Machine-learning estimates, not calculations

Within ML-estimated HSE06, a Cl–F defect pair (Cl_O–F_i) in α-alumina (R-3c) is found to have an E_b for Cl_O^{+} + F_i^{+} → (Cl_O-F_i)^{2+} (positive if bound) of 0.42 eV. Within surrogate HSE06, a Sb–Fe defect pair (Sb_Si–Fe_i) in zirconium silicate (I4_1/amd) (remark: shallow levels aren't counted) is found to have an E(0/-) - E_VBM of 4.71 eV. C on O's site next to W on Hf's site in monoclinic HfO2 (P21/c) was studied in ML-estimated HSE06 (remark: shallow levels aren't counted), where its E(2-/3-) - E_VBM equals 5.64 eV. Mn on Zr's site next to interstitial Cr in monoclinic ZrO2 (P21/c) was studied in estimated HSE06 (remark: shallow levels aren't counted), where its E(2+/+) - E_VBM equals 1.62 eV. K_i migration in tetragonal tin monoxide (P4/nmm) (singly positive) was studied in ML-predicted r²SCAN, where its migration barrier equals 0.63 eV. A Sc–Cr defect pair (Sc_Al–Cr_i) in 2H-aluminum nitride was studied in ML-HSE06, where its E_b for E_F at the CBM (positive if bound) equals 0.8 eV. A Mg–Te defect pair (MgGe–TeO) in tetragonal germanium dioxide was studied in ML-predicted HSE06, where its E_b for Mg_Ge^{+} + Te_O^{4+} → (Mg_Ge-Te_O)^{5+} (positive if bound) equals 4.61 eV. Within ML-estimated HSE06, Mg on Ga's site next to Nb on Ga's site in zinc-blende GaAs (F-43m) is found to have an E_b for E_F at the CBM (positive if bound) of 0.05 eV. A Zn–Zr defect pair (ZnSi–ZrSi) in β-silicon nitride was studied in ML-estimated HSE06, where its E_b for Zn_Si^{-} + Zr_Si^{0} → (Zn_Si-Zr_Si)^{-} (positive if bound) equals 0.23 eV. Cl on C's site next to interstitial C in C (Fd-3m) was studied in estimated HSE06, where its E_b for Cl_C^{0} + C_i^{-} → (Cl_C-C_i)^{-} (positive if bound) equals 6.47 eV. Ca on In's site next to Hf on In's site in bixbyite In2O3 (Ia-3) was studied in surrogate HSE06 (remark: shallow levels aren't counted), where its E(+/0) - E_VBM equals 0.32 eV. A Sc–Ni defect pair (Sc_Si–Ni_i) in 4H-silicon carbide was studied in ML-predicted HSE06 (remark: shallow levels aren't counted), where its E(+/0) - E_VBM equals 0.69 eV.